amorphous Y46Nb30P24 oxide
functional: ML-r²SCAN
remark: a learned potential made the glass
static dielectric constant: 15.4

InCrN₂ [Pmc2₁, No. 26]
functional: ML-r²SCAN
mean linear CTE at room temperature: 3.8 ppm/°C

amorphous C68Zr24Ba8 oxide
functional: ML-r2SCAN with HSE06's shift
remark: a learned potential made the glass; this method failed a lab check
estimated Tauc band gap: 5.49 eV

LaPd₃(100) grown on Ti₂O(10-10)
functional: ML-r2SCAN+rVV10
remark: this method failed a lab check
interfacial work of separation: 4.39 J/m2

ScZn₄Au [Cmmm, No. 65]
functional: ML-r²SCAN
enthalpy of formation: -0.33 eV per atom

La2CuSi2Pt [P4/nmm]
functional: ML-r²SCAN
shear modulus μ: 45.9 GPa

ZnAl₂SnAs₄ [Cmc2₁, No. 36]
functional: ML-DD-r2SCANH with spin-orbit coupling
estimated band-gap energy: 1.49 eV

Y3GaS6 [Cmc21], interstitial H, in the growth that favours it most
functional: ML-r2SCAN with HSE06 band edges
remark: further charges may be stable
formation energy for EF in the middle of the band gap: 1.49 eV

EuGaO₃ [Pnma, No. 62]
functional: ML-r2SCAN+U
remark: without LO-TO splitting
highest optical phonon frequency at Γ: 672 cm-1

1L MoSi₂N₄/Pb(110) interface
functional: ML-r2SCAN+rVV10
unrelaxed work of adhesion: 0.29 J/m2

lanthanum gallate [C2/c, No. 15], Ga and La on each other's sites, charge: 0
functional: ML-r²SCAN
formation energy of a close antisite pair: 3.65 eV

amorphous Sn31Se27Si25Mg17 oxide
functional: ML-r²SCAN
remark: a learned potential made the glass
static dielectric constant: 8.9

1L SnO/HfTe₂ interface
functional: ML-r2SCAN+rVV10
unrelaxed work of adhesion: 0.20 J/m2

amorphous Si93Mg7 oxide
functional: ML-HSE06
remark: a learned potential made the glass
estimated gap with tail states: 6.00 eV

V₄CoAuC₂(10-10) slab [P-6m2, No. 187]
functional: ML-r²SCAN
surface formation energy: 2.21 J/m2

CaSb₂O₆(10-12) with a cubic GaN(110) overlayer
functional: ML-r2SCAN+rVV10 with HSE06 band edges
valence band lineup (GaN measured from CaSb₂O₆): 2.40 eV

ScSn2 on Ge(001)
functional: ML-r2SCAN with HSE06 band edges
remark: this method failed a lab check
electron injection barrier: 0.21 eV

InWN3 [R3m], N migration by the vacancy mechanism, path: the easiest
functional: ML-r2SCAN on a learned potential's paths
migration barrier: 1.29 eV

Ca₂NbMoO₆ [I4/m, No. 87]
functional: ML-r2SCAN+U
electron effective mass m*: 0.88 m₀

Sr₂ScNbO₆ [I4/m, No. 87]
functional: ML-HSE06
high-frequency dielectric constant: 4.22

Cd₃Ta deposited on a-HfSiO₄, interfacial oxygen 7 nm⁻²
functional: ML-r²SCAN
remark: a learned potential made the glass
unrelaxed W_sep: 1.89 J/m2

Ba8Bi15PO48 [P312]
functional: ML-r²SCAN
incompressibility: 80 GPa

Cs₃UN₄ [P2/c, No. 13]
functional: ML-HSE06
estimated band-gap energy: 1.79 eV

RhFeAl₂(113) slab [P4/mmm, No. 123]
functional: ML-RPBE
RPBE adsorption energy of CO: -1.61 eV